Estimates for ideal, clean interfaces

hexagonal NbAu2(11-20) on antifluorite Ir2P(100) by ML-r2SCAN+rVV10 => work of separation 5.21 J/m²
cubic Fe(110) on hexagonal V2AlC(10-10) by ML-r2SCAN+rVV10 => work of separation 2.94 J/m²
rhombohedral Y2C(10-14) on hexagonal Hf(0001) by ML-r2SCAN+rVV10 => work of separation 2.38 J/m²
orthorhombic K2S3(100) on cubic CsAu(110) by ML-r2SCAN+rVV10 => work of separation 0.4 J/m²
Ag(001) deposited on Zr-terminated SrZrO3(101) (orthorhombic perovskite structure) by ML-r2SCAN+rVV10 (remark: this method failed a lab check: a work of adhesion's change between two substrates) => work of separation 1.05 J/m²
spinel ZnCr2O4(110) on cubic Cu3NbSe4(110) by ML-r2SCAN+rVV10 => work of separation 1.26 J/m²
hexagonal Hf5Si3(0001) on hexagonal BaAgP(0001) by ML-r2SCAN+rVV10 (remark: this method failed a lab check: work of separation) => work of separation 2.18 J/m²
tetragonal Ta2Si(101) on tetragonal PbTiO3(100) by ML-r2SCAN+rVV10 (remark: this method failed a lab check: work of separation) => work of separation 2.38 J/m²